Estimated by a model fitted to DFT

rhombohedral LaAlO3 in R-3c, Ca-on-La substitution adjacent to N occupying one O site
functional: ML-predicted HSE06
remark: shallow levels aren't counted
transition level above valence band (+4/+3): 0.2 eV

wurtzite ZnO in P63mc, 1NN complex of an interstitial C atom with the Nb_Zn substitutional defect
functional: surrogate HSE06
remark: shallow levels aren't counted
+2/+1 thermodynamic level (from VBM): 1.86 eV

α-quartz GeO2, Li on Ge's site next to Y on Ge's site
functional: ML-estimated HSE06
remark: shallow levels aren't counted
location of ε(+1/0) above the valence band edge: 1.35 eV

sapphire (Al2O3), Li substituting for Al paired with Y at an Al site
functional: surrogate HSE06
remark: shallow levels aren't counted
energy of the +1/0 transition above the valence band top: 0.83 eV

4H-SiC, one S atom in place of a host C atom and one Sr atom in place of a host C atom side by side
functional: surrogate HSE06
remark: shallow levels aren't counted
(0/-1) level measured from the valence band maximum: 3.13 eV

monoclinic HfO2 in P21/c, Be_Hf-V_Hf complex
functional: ML-predicted HSE06
remark: shallow levels aren't counted
transition level for -5/-6 relative to the VBM: 2.85 eV

β-Ga2O3, Fe on Ga's site next to Fe on Ga's site
functional: ML-predicted HSE06
remark: shallow levels aren't counted
0/-1 level relative to the VBM: 3.83 eV

CuAu-I ordered InGaAs2 in P-4m2, Ga on In's site next to interstitial Co, an ordered alloy
functional: ML-estimated HSE06
remark: shallow levels aren't counted
+2/+1 level, VBM-referenced: 0.09 eV

fluorite CaF2, nearest-neighbor pair of a beryllium interstitial and an indium atom occupying a calcium site
functional: estimated HSE06
remark: shallow levels aren't counted
location of ε(+3/+1) above the valence band edge: 5.61 eV

bulk 2H-WSe2, interstitial H beside Be substituting for W
functional: surrogate HSE06
remark: shallow levels aren't counted
transition level above valence band (-2/-3): 1.37 eV

diamond cubic Si in Fd-3m, complex of a substitutional vanadium atom and a substitutional Ag atom
functional: ML-estimated HSE06
remark: shallow levels aren't counted
transition level above valence band (+1/0): 0.18 eV

zinc-blende CdTe, strontium at a cadmium site beside substitutional silicon on the cadmium sublattice
functional: ML-HSE06
remark: shallow levels aren't counted
energy of the +2/0 transition above the valence band top: 1.3 eV